{"compound": "Co", "space_group": "P6_3/mmc", "system": "isolated Ge solute atom", "method": "ML-r²SCAN", "dissolution energy from the elemental solute [eV]": -0.3}
{"compound": "junction between AlSb and In0.25Al0.6875Ga0.0625As, pseudomorphic on InP(001)", "method": "ML-HSE06 + spin-orbit coupling", "remark": "this method failed a lab check", "conduction band offset Ec(In0.25Al0.6875Ga0.0625As) − Ec(AlSb) [eV]": -0.1}
{"compound": "(001) TaOCl2 surface", "space_group": "Fddd", "method": "ML-r2SCAN+rVV10", "valence band maximum below the vacuum level [eV]": 5.9}
{"compound": "SbOI", "space_group": "P21/c", "method": "ML-r²SCAN", "me* [mₑ]": 0.6}
{"compound": "CaMgSe2", "space_group": "R-3m", "method": "ML-HSE06", "high-frequency relative permittivity": 5.4}
{"compound": "Ga3MoO6", "space_group": "R-3", "method": "ML-DD-r2SCANH with spin-orbit coupling", "estimated band-gap energy [eV]": 3.1}
{"compound": "Sr4SeTe3", "space_group": "R-3m", "system": "(01-12) surface", "method": "an ML model of the study of adsorption in HSE06+D4 (starting from r2SCAN's structures)", "ΔE_ads of S (HSE06-D4) [eV]": -0.1}
{"compound": "a-SiO2/(Ge,Tl)Ox/a-HfO2 (interlayer with Ge:Tl = 50:50 and 10.9×10¹⁴ cations cm⁻²)", "method": "ML-r²SCAN", "remark": "a learned potential made the glass; this method failed a lab check; the HfO2 is largely crystalline", "threshold-voltage change (ΔVTH) [V]": -0.81}
{"compound": "glassy In-Sb-Sn (15 at.% Sb and 14 at.% Sn, balance In)", "method": "ML-r2SCAN with HSE06's shift", "remark": "a learned potential made the glass; this method failed a lab check", "estimated Tauc bandgap Eg [eV]": 0.6}
{"compound": "La9In6Sb5N10", "space_group": "P2_1/m", "method": "ML-r2SCAN+rVV10", "formation energy per atom [eV atom⁻¹]": -1.2}
{"compound": "Na2Ag3F8", "space_group": "P-1", "method": "ML-r²SCAN", "me* [mₑ]": 16}
{"compound": "Ra4Y2TiP2O14", "space_group": "P1", "method": "ML-r²SCAN", "high-frequency relative permittivity": 3.6}
{"compound": "ZnGa2S4 (2L)", "method": "ML-r2SCAN+rVV10", "remark": "this method failed a lab check", "interfacial work of separation [J/m^2]": 0.38}
{"compound": "SiO2/HfO2 (amorphous, oxide dipole layer with B/Na = 75/25)", "method": "ML-r²SCAN", "remark": "a learned potential made the glass; this method failed a lab check; the HfO2 is largely crystalline", "threshold-voltage change (ΔVTH) [V]": -0.79}
{"compound": "(100) SrMoO4 surface", "space_group": "P2_1/c", "system": "from the bulk band edges", "method": "ML-r²SCAN", "valence band maximum below the vacuum level [eV]": 7.5}
{"compound": "Zr4CCu2N", "space_group": "P-3m1", "method": "ML-r²SCAN", "plasma energy [eV]": 3.0}
{"compound": "(101) KBa4Al2B8O18Br3 surface", "space_group": "P4_2nm", "method": "ML-r²SCAN", "surface energy [J/m^2]": 0.8}
{"compound": "(010) La2Rh surface", "space_group": "Pnma", "method": "ML-r²SCAN", "WF [eV]": 2.7}
{"compound": "Ca2PdGa", "space_group": "R3m", "method": "ML-r2SCAN+rVV10", "estimated band-gap energy [eV]": 0.0}
{"compound": "Ge20.8Al19.2O39.6N20.4 glass", "method": "ML-r²SCAN", "remark": "a learned potential made the glass", "estimated Eg (with band tails) [eV]": 2.9}
{"compound": "Cu2GeSe3(010) [Cc]/CdS(100) [F-43m] interface", "method": "ML-r2SCAN+rVV10", "remark": "this method failed a lab check", "separation work [J/m^2]": 0.8}
{"compound": "amorphous Si83Mg17 oxide", "method": "ML-r2SCAN with HSE06's shift", "remark": "a learned potential made the glass; this method failed a lab check", "estimated Tauc bandgap Eg [eV]": 6.8}
{"compound": "Sc8Rh2Al", "space_group": "Ama2", "method": "ML-r²SCAN", "shear modulus G [GPa]": 30}
{"compound": "BeCdSi2As4", "space_group": "I-4", "system": "(101) surface", "method": "ML-RPBE", "Ead of S using RPBE [eV]": -0.6}